Estimates for ideal, clean interfaces

Crystal, Theory, Remark, Result
P63/mcm Zr5Si3(10-10) on Aea2 Si2CN4(100), ML-estimated r2SCAN+rVV10, this method failed a lab check: work of separation, ideal work of separation (W_sep) 2.46 J/m²
I-42d CuAlSe2(101) on Pbca ZnSb(010), ML-estimated r2SCAN+rVV10, -, ideal work of separation (W_sep) 0.5 J/m²
Ru (0001)/HfGeO₄ (112), ML-estimated r2SCAN+rVV10, this method failed a lab check: a work of adhesion's change between two substrates, separation work 2.12 J/m²
NbFeSb (100)/CdGeAs₂ (100), ML-estimated r2SCAN+rVV10, -, ideal work of separation (W_sep) 2.47 J/m²
GaP (100)/CdCN₂ (01-12), ML-estimated r2SCAN+rVV10, -, ideal work of separation (W_sep) 0.8 J/m²
Rh (001)/ReB₂ (10−10), ML-estimated r2SCAN+rVV10, "this method has passed no lab check, and failed one on pairs that react", separation work 5.61 J/m²
P63/mmc Tc(0001) on P63/mmc V2GaC(0001), ML-estimated r2SCAN+rVV10, -, ideal work of separation (W_sep) 5.66 J/m²
Ni₃B (010)/NdHg (100), ML-estimated r2SCAN+rVV10, -, ideal work of separation (W_sep) 3.74 J/m²
ZrRu (110)/TaN (10-10) (P-62m), ML-estimated r2SCAN+rVV10, -, ideal work of separation (W_sep) 4.12 J/m²
HfSe₃ (10-1)/rhombohedral LaAlO₃ (10-14), ML-estimated r2SCAN+rVV10, -, ideal work of separation (W_sep) 0.63 J/m²
V₃B₄ (001)/TaB₂ (10-11), ML-estimated r2SCAN+rVV10, -, ideal work of separation (W_sep) 4.36 J/m²
LuVO₄ (110)/RbBr (100), ML-estimated r2SCAN+rVV10, -, ideal work of separation (W_sep) 0.32 J/m²
Th (111)/Mg (10-10), ML-estimated r2SCAN+rVV10, -, ideal work of separation (W_sep) 1.77 J/m²
PbTe (110)/SrTa₂O₆ (001), ML-estimated r2SCAN+rVV10, -, ideal work of separation (W_sep) 0.57 J/m²
Zr(0001) on Al-ended Nb2AlC(0001) (211 MAX structure), ML-estimated r2SCAN+rVV10, "this method has passed no lab check, and failed one on pairs that react", separation work 3.67 J/m²
I4/mmm VNi3(001) on Pmc21 AlInN2(110) [wurtzite (10-10)], ML-estimated r2SCAN+rVV10, this method failed a lab check: work of separation, ideal work of separation (W_sep) 2.87 J/m²
ZrIr₃ (100)/ZnAs₂ (100), ML-estimated r2SCAN+rVV10, this method failed a lab check: work of separation, ideal work of separation (W_sep) 2.89 J/m²
TaO₂ (100)/PtS (101), ML-estimated r2SCAN+rVV10, this method failed a lab check: work of separation, ideal work of separation (W_sep) 0.9 J/m²
Pm-3m ScPd3(111) on C2/c Nb2O5(100), ML-estimated r2SCAN+rVV10, this method failed a lab check: work of separation, ideal work of separation (W_sep) 1.63 J/m²
CoSn₂ (100)/Nb₂GaC (0001), ML-estimated r2SCAN+rVV10, -, ideal work of separation (W_sep) 3.06 J/m²
Hf₂S (0001)/BeO (10-10), ML-estimated r2SCAN+rVV10, this method failed a lab check: work of separation, ideal work of separation (W_sep) 1.45 J/m²
Pm-3m Po(100) on P21/c LaVO4(001), ML-estimated r2SCAN+rVV10, this method failed a lab check: work of separation, ideal work of separation (W_sep) 0.39 J/m²
AlNbO₄ (20-1)/RbI (100), ML-estimated r2SCAN+rVV10, -, ideal work of separation (W_sep) 0.23 J/m²
Si₃Ge (210) [diamond structure (310)]/KErS₂ (10-14), ML-estimated r2SCAN+rVV10, -, ideal work of separation (W_sep) 0.82 J/m²